Estimates for ideal, clean interfaces

Within surrogate r2SCAN+rVV10, Fd-3m C(110) on P21/m PbTi3O7(100) is found to have a work of separation of 0.73 J/m2. Al(111) on Pd2Si(11−21) (Fe2P structure) was studied in surrogate r2SCAN+rVV10 (remark: this method has passed no lab check, and failed one on pairs that react), where its work of separation equals 2.7 J/m2. Within surrogate r2SCAN+rVV10, a CuAu₃(100)/lanthanum indate (100) junction (remark: this method failed a lab check: work of separation) is found to have a work of separation of 1.35 J/m2. Within surrogate r2SCAN+rVV10, Pm-3m YMg(100) on Fd-3m LaRu2(111) is found to have a work of separation of 2.53 J/m2. a copper(100)/VNi₃(112) junction was studied in surrogate r2SCAN+rVV10, where its work of separation equals 3.93 J/m2. an yttrium antimonide (100)/triclinic HZO(110) [baddeleyite (110)] junction was studied in surrogate r2SCAN+rVV10 (remark: this method failed a lab check: work of separation), where its work of separation equals 0.95 J/m2. a cubic carbon(111)/sodium iodide (100) junction was studied in surrogate r2SCAN+rVV10, where its work of separation equals 0.38 J/m2. an osmium(10-10)/ruthenium(0001) junction was studied in surrogate r2SCAN+rVV10, where its work of separation equals 6.01 J/m2.